Surrogate-model predictions

When a nearest-neighbor pair of a Si atom occupying a Zr site and La substituting for Zr in HfZrO4 (Pc) (an ordered alloy) is calculated with surrogate HSE06 (remark: shallow levels aren't counted), the depth of the 0/-1 level below the CBM is 4.48 eV.
When silver in place of one zirconium atom paired with an In_Zr substitution in m-ZrO2 is calculated with ML-HSE06 (remark: shallow levels aren't counted), the charge transition level (-2/-3) below the conduction band minimum is 3.14 eV.